Estimated by a model fitted to DFT

[ML-estimated HSE06] 4H-SiC (P63mc), Sn on Si's site next to Zn on Si's site (remark: shallow levels aren't counted): E(+1/0) - E_VBM = 0.01 eV
[ML-predicted HSE06] cubic C (No. 227), Be interstitial complexed with S on a lattice site (Be_i–S_C): E_bind (energy released on pairing) for S_C^• + Be_i^• -> (S_C–Be_i)^•• = 0.03 eV